# Neural-network predictions for materials that may not exist (not calculations)

With ML-HSE, we obtain for an O self-interstitial in Bi2Si2O7 (space group P21/c) (remark: further charges may be stable) a transition level above valence band (0/-1) of 1.31 eV.